Approximate values from a learned model for known or invented materials:

Task: estimate the ML-r²SCAN result for orthorhombic Ti₂CdO₅ (space group Cmcm, orthorhombic) (evaluated at temperature T = 300 K).
Answer: four phonon percent of heat carrying phonons scattering 16.3

Task: estimate the ML-r²SCAN+rVV10 result for orthorhombic Y₂SrS₄ (space group Cmcm, orthorhombic) (evaluated at temperature T = 300 K).
Answer: four phonon percent of heat carrying phonons scattering 11.7

Q: What does ML-r²SCAN give for tetragonal Ni₄Ti₂ZrSb₄ (space group I4̄2m, tetragonal) (evaluated at temperature T = 300 K)?
A: The four phonon percent of heat carrying phonons scattering is 2.18.

Task: estimate the ML-r²SCAN+rVV10 result for tetragonal GaKSiS₄ (space group I4̄, tetragonal) (evaluated at temperature T = 300 K).
Answer: four phonon percent of heat carrying phonons scattering 21.4